# Predictions of a model fitted to DFT for real and hypothetical materials (not calculations)

Crystal; Space group; System; Functional; Result
LiCo3; Fm-3m; (110) surface; ML-r2SCAN meta-GGA; adsorption energy of H by r2SCAN -0.72 eV
(110)-oriented La4Zn3O9 surface; Pnma; -; an ML model of the study of adsorption in HSE06 (starting from r²SCAN's structures); adsorption energy of O by HSE06 1.91 eV
AgMg2GaTe4; I-42m; (102) surface; an ML model of the study of adsorption in HSE06+D4 (starting from r²SCAN's structures); adsorption energy of CO by HSE06+D4 -0.54 eV
ZrNiSi; Pnma; (101) surface; ML-RPBE; adsorption energy of CO by RPBE -1.98 eV
(31-1)-oriented Y2Pt6Al surface; C2/m; -; ML-RPBE; adsorption energy of S by RPBE -1.60 eV
(0001)-oriented W2Te3 surface; R-3m; -; ML-RPBE; adsorption energy of H by RPBE 0.90 eV
(10-10)-oriented Mo2VSi6 surface; P6/mmm; -; ML-RPBE; adsorption energy of H by RPBE -0.24 eV
Nd3Mn4Al4; Immm; (011) surface; ML-RPBE; adsorption energy of N by RPBE -1.32 eV
(001)-oriented Hf2AlGe2 surface; C2/m; -; an ML model of the study of adsorption in HSE06 (starting from r²SCAN's structures); adsorption energy of H by HSE06 -0.23 eV
Y3Sc21Al2B52; Fmm2; (010) surface; an ML model of the study of adsorption in HSE06+D4 (starting from r²SCAN's structures); adsorption energy of H by HSE06+D4 -1.31 eV
(131)-oriented Y4BiP2 surface; Cmcm; -; ML-r2SCAN meta-GGA; adsorption energy of NH3 by r2SCAN -1.35 eV
(114)-oriented LuNi2Ge2 surface; I4/mmm; -; ML-RPBE; adsorption energy of OOH by RPBE 2.39 eV